A machine-learned model estimated all of the following values to approximate the stated functional; they are not calculations or measurements. Some random noise has been added.

In ML-predicted HSE06, the complex binding energy (sum of the two neutral formation energies minus that of the neutral pair) associated with Y occupying one Ge site paired with a single Au atom replacing Ge at nearest-neighbour distance in SiGe, ordered as zinc blende (the real alloy is random) is 1.24 eV.
Going by ML-predicted HSE06, the neutral-state binding energy for silicon with an interstitial H atom sitting right next to the Hf-on-Si substitution should be 0.94 eV.
The entry for Pt at an interstitial site adjacent to substitutional Bi on the Ge site in SiGe, ordered as zinc blende (the real alloy is random) records the ML-predicted HSE06 defect binding energy (pair and separate parts all uncharged, positive means bound) as 0.4 eV.
ML-predicted HSE06 puts the defect-pair binding energy for the Ta_Ge substitutional defect adjacent to Cl at a site normally held by Ge in germanium (remark: all defects neutral) at 1.9 eV.
The ML-predicted HSE06 functional places the pairing energy (isolated neutral defects minus neutral pair, positive if bound) for a single Ta atom replacing Si and the B interstitial side by side in Si (Fd-3m) at about 1.8 eV.
